We used a machine-learned model to estimate what the named method would give for every value below; these are not calculations or measurements. Some random noise has been added.

What does surrogate r2SCAN give for the work of adhesion (energy per area to part the interface into relaxed surfaces, leaving the impurity where the energy is lower) of an overlayer of Pd(111) on BeAl₂O₄(100) (olivine structure) with a sheet density of 1.1e15 sulfur atoms per cm² at the buried interface (remark: not checked against measurements)? 0.4 J m-2.
Checked the surrogate HSE06 binding energy (positive if they attract) (between neutral defects) for an In_Ge-Hᵢ pair in α-quartz GeO₂ (#152) and got 4.83 eV.
Note that the surrogate r2SCAN+rVV10 relaxed work of adhesion for the Au(111)/Ti-terminated Ti₂SC(0001) (211 MAX structure) stack with 9.7 atoms/nm² of fluorine between the layers (remark: this method has passed no lab check, and failed one on pairs that react) is 0.5 J m-2.
The binding energy (positive if they attract) (between neutral defects) obtained with surrogate HSE06 for a nearest-neighbor Auᵢ–Zn_Si pair in zinc-blende Si₀.₅Ge₀.₅ (ordered alloy) is 1.31 eV.
For germanium containing interstitial tantalum attached to a monovacancy with four Mg substituted in its first shell, surrogate HSE06 gives the interstitial trapping energy (energy before capture minus energy after, neutral charge states throughout) as 2.5 eV.
